Surrogate-model predictions

Fm-3m ThN(100) on P63/mmc Er(0001) / surrogate r2SCAN+rVV10 / work of separation: 2.28 J/m^2